Surrogate-model predictions

With estimated DFT-HSE06, we obtain for the Fe-Ca pair (FeSi–CaSi) in β-Si3N4 (remark: shallow levels aren't counted) a (1+/0) CTL below the CBM of 5.46 eV. With surrogate DFT-HSE06, we obtain for N on O's site next to interstitial Mn in monoclinic HfO2 in P21/c (remark: shallow levels aren't counted) a (7+/6+) CTL below the CBM of 5.3 eV. With estimated DFT-HSE06, we obtain for the Ga-Be pair (GaIn–BeIn) in bixbyite In2O3 (remark: shallow levels aren't counted) a (0/1−) CTL below the CBM of 1.33 eV. Calculations on the Be-Sr pair (Be_i–Sr_Al) in AlN with ML-DFT-HSE06 (remark: shallow levels aren't counted) yield a (2+/1+) CTL below the CBM of 5.35 eV. With ML-predicted DFT-HSE06, we obtain for the Mo-Cl pair (MoAl–ClO) in rhombohedral AlLaO3 (remark: shallow levels aren't counted) a (0/1−) CTL below the CBM of 0.11 eV. With ML-predicted DFT-HSE06, we obtain for the N-Cu pair (N_i–Cu_i) in monoclinic Ga2O3 (remark: shallow levels aren't counted) a (2+/1+) CTL below the CBM of 2.29 eV. Calculations on Be on Cd's site next to Ga on Te's site in zinc-blende CdTe in F-43m with estimated DFT-HSE06 (remark: shallow levels aren't counted) yield a (1+/0) CTL below the CBM of 1.12 eV. With ML-estimated DFT-HSE06, we obtain for the Li-C pair (Li_i–C_i) in 4H-SiC (remark: shallow levels aren't counted) a (1+/0) CTL below the CBM of 1.5 eV. With surrogate DFT-HSE06, we obtain for As on O's site next to interstitial K in monoclinic ZrO2 in P21/c (remark: shallow levels aren't counted) a (6+/4+) CTL below the CBM of 3.53 eV. With ML-DFT-HSE06, we obtain for the H-Zn pair (H_i–Zn_Y) in bixbyite Y2O3 (remark: shallow levels aren't counted) a (0/2−) CTL below the CBM of 1.7 eV. With ML-DFT-HSE06, we obtain for the Nb-Mg pair (NbTi–MgTi) in rutile (TiO2) (remark: shallow levels aren't counted) a (1+/1−) CTL below the CBM of 2.97 eV. With ML-DFT-HSE06, we obtain for the Te-P pair (TeAs–PAl) in AlAs (remark: shallow levels aren't counted) a (3+/1+) CTL below the CBM of 1.74 eV. Calculations on C on Ga's site next to Te on N's site in wurtzite GaN in P63mc with surrogate DFT-HSE06 (remark: shallow levels aren't counted) yield a (2+/1+) CTL below the CBM of 0.5 eV. Calculations on the vacancy-W pair (VO–WLa) in hexagonal La2O3 in P-3m1 with estimated DFT-HSE06 (remark: shallow levels aren't counted) yield a (0/1−) CTL below the CBM of 1 eV. With ML-DFT-HSE06, we obtain for the Te-Ta pair (TeP–TaGa) in GaP (remark: shallow levels aren't counted) a (3+/2+) CTL below the CBM of 2.02 eV. With surrogate DFT-HSE06, we obtain for the F-Zr pair (F_i–Zr_B) in h-BN (remark: shallow levels aren't counted) a (2+/0) CTL below the CBM of 5.36 eV.